Estimated by a model fitted to DFT

Task: estimate the estimated r²SCAN+rVV10 result for an I4/mcm TiSb₂(101)/P6₃/mmc Lu(10-10) stack.
Answer: ideal work of separation 2.46 J/m2

Q: What does estimated r²SCAN+rVV10 give for Fm-3m Au(110) on P63/mmc C(0001)?
A: The ideal work of separation is 0.51 J/m2.

Q: What does estimated r²SCAN+rVV10 give for a P-6m2 MoP(0001)/Ibam SiS₂(100) stack (remark: this method failed a lab check: work of separation)?
A: The ideal work of separation is 2.41 J/m2.

Task: estimate the estimated r²SCAN+rVV10 result for Fm-3m VH2(110) on P63/mmc Hf(0001).
Answer: ideal work of separation 3.55 J/m2

Q: What does estimated r²SCAN+rVV10 give for Fm-3m ThSe(100) on Fddd TiGe2(010)?
A: The ideal work of separation is 1.51 J/m2.

Q: What does estimated r²SCAN+rVV10 give for a Pm-3m Ti₃InN(100)/P4/nmm PrOI(001) stack (remark: this method failed a lab check: work of separation)?
A: The ideal work of separation is 0.58 J/m2.

Q: What does estimated r²SCAN+rVV10 give for an I4/mcm Pt₃Ge(211)/P6/mmm VB₂(10-11) stack?
A: The ideal work of separation is 3.04 J/m2.

Task: estimate the estimated r²SCAN+rVV10 result for an Im-3m Li(100)/P6₃/mmc MnTe(10-10) stack (remark: this method failed a lab check: work of separation).
Answer: ideal work of separation 1.36 J/m2

Q: What does estimated r²SCAN+rVV10 give for a Fm-3m Co(110)/F-43m InAs(110) stack (remark: this method failed a lab check: work of separation)?
A: The ideal work of separation is 2.38 J/m2.

Task: estimate the estimated r²SCAN+rVV10 result for Pm-3m LaCd(100) on P6/mmm SrPd5(0001).
Answer: ideal work of separation 3.97 J/m2

Q: What does estimated r²SCAN+rVV10 give for a Fm-3m Al(111)/Fm-3m RbBr(100) stack (remark: this method failed a lab check: work of separation)?
A: The ideal work of separation is 0.25 J/m2.

Task: estimate the estimated r²SCAN+rVV10 result for a Fm-3m Pt(110)/Fm-3m HgF₂(111) stack (remark: this method failed a lab check: work of separation).
Answer: ideal work of separation 1.41 J/m2

Task: estimate the estimated r²SCAN+rVV10 result for Fddd TiSi2(111) on Pmmn Cu3Ge(001).
Answer: ideal work of separation 2.15 J/m2

Task: estimate the estimated r²SCAN+rVV10 result for a P6₃/mmc ZrNi₃(10-11)/Fddd SrN₆(113) stack (remark: this method failed a lab check: work of separation).
Answer: ideal work of separation 1.2 J/m2

Q: What does estimated r²SCAN+rVV10 give for a Pmmn RuB₂(001)/Fm-3m ScSe(100) stack?
A: The ideal work of separation is 2.64 J/m2.

Task: estimate the estimated r²SCAN+rVV10 result for a R-3m Sb(0001)/F-43m ZnTe(110) stack (remark: this method failed a lab check: work of separation).
Answer: ideal work of separation 0.2 J/m2

Task: estimate the estimated r²SCAN+rVV10 result for a P2₁/c Co₂Al₉(011)/P6₃/mmc Tm(0001) stack.
Answer: ideal work of separation 3.16 J/m2

Q: What does estimated r²SCAN+rVV10 give for P4mm BaTiO3(110) on Cmcm Ca3VN3(001)?
A: The ideal work of separation is 1.81 J/m2.

Q: What does estimated r²SCAN+rVV10 give for Cmcm YGe3(010) on Pca21 PtGeSe(010) (remark: this method failed a lab check: work of separation)?
A: The ideal work of separation is 2.41 J/m2.

Q: What does estimated r²SCAN+rVV10 give for a Pm-3n V₃Si(100)/Immm Ti₃B₄(001) stack?
A: The ideal work of separation is 3.5 J/m2.

Q: What does estimated r²SCAN+rVV10 give for Im-3m Ta(110) on Pnma CaSnO3(100) (remark: this method failed a lab check: work of separation)?
A: The ideal work of separation is 3.61 J/m2.

Task: estimate the estimated r²SCAN+rVV10 result for an Ibam V₆Si₅(110)/P6₃/mmc Ru(0001) stack.
Answer: ideal work of separation 5.14 J/m2

Q: What does estimated r²SCAN+rVV10 give for Au(111) on Mg-terminated KMgF₃(001) (cubic perovskite type) (remark: this method failed a lab check: a work of adhesion's change between two substrates)?
A: The ideal work of separation is 0.47 J/m2.

Q: What does estimated r²SCAN+rVV10 give for I41/amd Sn(101) on P42/mnm GeO2(100) (remark: this method failed a lab check: work of separation)?
A: The ideal work of separation is 0.47 J/m2.

Task: estimate the estimated r²SCAN+rVV10 result for a P6₃/mmc Dy(10-11)/P6₃/mmc BaNiO₃(10-10) stack (remark: this method failed a lab check: work of separation).
Answer: ideal work of separation 3.97 J/m2

Q: What does estimated r²SCAN+rVV10 give for a P4₁32 Mo₃Al₂C(100)/Fm-3m Co₂MnSn(100) stack?
A: The ideal work of separation is 4.91 J/m2.

Task: estimate the estimated r²SCAN+rVV10 result for a Pnma Pt₃Ge₂(100)/Fm-3m Co(100) stack.
Answer: ideal work of separation 3.59 J/m2

Q: What does estimated r²SCAN+rVV10 give for Fd-3m ZnRh2O4(110) on F-43m ZnTe(110)?
A: The ideal work of separation is 1.58 J/m2.

Q: What does estimated r²SCAN+rVV10 give for a P-6m2 MoP(10-11)/P6₃/mmc BaAgSb(0001) stack (remark: this method failed a lab check: work of separation)?
A: The ideal work of separation is 0.79 J/m2.

Q: What does estimated r²SCAN+rVV10 give for a Cmcm YGe(111)/Fm-3m VN(100) stack?
A: The ideal work of separation is 1.59 J/m2.

Q: What does estimated r²SCAN+rVV10 give for P-3m1 Er2O2Se(0001) on F-43m GaN(111)A?
A: The ideal work of separation is 2.23 J/m2.

Q: What does estimated r²SCAN+rVV10 give for a P4/mmm CoPt(100)/Pm-3m CsCl(110) stack (remark: this method failed a lab check: work of separation)?
A: The ideal work of separation is 0.71 J/m2.